- CsYGeCl6 [P312], (0001) surface: ML-DFT (r2SCAN) E_surf 0.1 J m⁻²
- Cd0.8125Zn0.1875Se/GaP heterostructure, (001) orientation, at the in-plane lattice constant of InP: ML-HSE06 + SOC (remark: this method failed a lab check) ΔEv (Zn0.1875Cd0.8125Se relative to GaP) -0.6 eV
- La7Y24BiO48 [C2]: ML-DFT (r2SCAN) formation energy from the elements -3.8 eV atom⁻¹
- monoclinic Li5NbO5 [C2/m]: ML-DD-RSH-CAM with spin-orbit coupling predicted band-gap energy 6.4 eV